# Predictions of a model fitted to DFT (not first-principles results)

ML-RPBE predicts that the (101) surface of Li3NbTe2S2 (Cmm2) has a DFT (RPBE) adsorption energy for O* of 0.69 eV.
ML-RPBE gives the (211) surface of Dy3As (Pm-3n) a DFT (RPBE) adsorption energy for O* of -3.63 eV.
ML-RPBE gives Ir4 Mg3 Sn1(101) (No. 31) a DFT (RPBE) adsorption energy for H* of -0.87 eV.
an ML model of the study of adsorption in HSE06+D4 (starting from r2SCAN's structures) predicts that Hf1 Mn1 O3(0001) (No. 148) has an OH adsorption energy (HSE06+D4) of 0.87 eV.
ML-r²SCAN predicts that C3 Hf2 V1(20-1) (No. 12) has a DFT-r2SCAN adsorption energy of atomic oxygen of -0.27 eV.
an ML model of the study of adsorption in HSE06 (starting from r2SCAN+rVV10's structures) gives Bi2 Mn3 S10 Sn1 V1(010) (No. 22) a DFT-HSE06 adsorption energy of atomic oxygen of 1.32 eV.
an ML model of the study of adsorption in HSE06 (starting from r2SCAN's structures) predicts that Au4 Co5 Sn1(312) (No. 97) has a CO adsorption energy (HSE06) of -1.40 eV.
ML-RPBE predicts that B2 Cu1 Na3(11-20) (No. 167) has a DFT (RPBE) adsorption energy for S* of -1.92 eV.
ML-RPBE gives Ga1 Hf1(0001) (No. 191) a DFT (RPBE) adsorption energy for H* of -0.92 eV.
an ML model of the study of adsorption in HSE06 (starting from r2SCAN's structures) predicts that the (111) surface of Ca3Th2Cr2Fe3C10 (Amm2) has a DFT-HSE06 adsorption energy of atomic sulfur of -2.66 eV.
ML-RPBE predicts that the (010) surface of LaGaOS2 (Pbcm) has a DFT (RPBE) adsorption energy for H* of 0.89 eV.
ML-RPBE gives the (20-21) surface of Na3S2 (P-3m1) a DFT (RPBE) adsorption energy for H* of 0.35 eV.
ML-r²SCAN predicts that Bi3 Ir1 Ni1 Sc1(110) (No. 40) has a DFT-r2SCAN H2O adsorption energy of -0.69 eV.
an ML model of the study of adsorption in HSE06+D4 (starting from r2SCAN's structures) predicts that Al2 Ga4 O9(011) (No. 14) has a HSE06-D4 Ead of H of 0.30 eV.
an ML model of the study of adsorption in HSE06 (starting from r2SCAN's structures) gives Cu8 Nb3 Sc1 Tm8(010) (No. 65) a CO adsorption energy (HSE06) of -2.64 eV.
an ML model of the study of adsorption in HSE06+D4 (starting from r2SCAN's structures) predicts that Ba1 Ir2 P2(103) (No. 139) has a HSE06-D4 Ead of H of -0.37 eV.
ML-r²SCAN gives As6 La1 Rh1 Si2(101) (No. 61) a DFT-r2SCAN H2O adsorption energy of -0.87 eV.
ML-RPBE gives Ni1 O1(010) (No. 59) a RPBE adsorption energy of OH of 1.17 eV.
ML-RPBE gives W1 Zn1 Zr2(102) (No. 123) a RPBE adsorption energy of CH3 of -0.03 eV.
ML-RPBE gives Ba3 Nb2 O8(01-12) (No. 166) a DFT (RPBE) adsorption energy for H* of 1.13 eV.
an ML model of the study of adsorption in HSE06 (starting from r2SCAN+rVV10's structures) gives Ga7 O11 P1 Si1(001) (No. 123) a CO adsorption energy (HSE06) of -0.37 eV.
ML-r²SCAN predicts that Hf4 In1 N3(10-14) (No. 194) has a DFT-r2SCAN adsorption energy of atomic hydrogen of -1.11 eV.
ML-r²SCAN gives H2 S1 Th1(001) (No. 59) a DFT-r2SCAN adsorption energy of atomic sulfur of -0.12 eV.
an ML model of the study of adsorption in HSE06 (starting from r2SCAN+rVV10's structures) gives the (110) surface of AgGaTe2 (I-42d) a DFT-HSE06 adsorption energy of atomic oxygen of 1.83 eV.
ML-r²SCAN predicts that B1 Ni2 Sc1(100) (No. 10) has a DFT-r2SCAN adsorption energy of atomic hydrogen of -0.93 eV.
ML-BEEF-vdW, on RPBE's structures gives Cr1 Ni3(0001) (No. 166) a BEEF-vdW hydrogen adsorption energy E_ads of -0.52 eV.
ML-RPBE gives the (100) surface of AgSc3Te4 (I4/mmm) a DFT (RPBE) adsorption energy for H* of 0.28 eV.
an ML model of the study of adsorption in HSE06+D4 (starting from r2SCAN's structures) predicts that the (10-1) surface of Lu2SiO5 (C2/c) has an OH adsorption energy (HSE06+D4) of 1.61 eV.
an ML model of the study of adsorption in HSE06 (starting from r2SCAN's structures) predicts that La1 P2 Zr1(10-17) (No. 166) has a DFT-HSE06 adsorption energy of atomic oxygen of -1.20 eV.
ML-RPBE predicts that the (100) surface of La3Zr3O11 (Pn-3) has a DFT (RPBE) adsorption energy for H* of -1.81 eV.
an ML model of the study of adsorption in HSE06+D4 (starting from r2SCAN's structures) predicts that Au1 Ga2 Sn6(0001) (No. 164) has a H2O adsorption energy (HSE06+D4) of -0.36 eV.
an ML model of the study of adsorption in HSE06 (starting from r2SCAN's structures) gives Au7 Cu32 Fe1 Th8(110) (No. 216) a CO adsorption energy (HSE06) of -1.77 eV.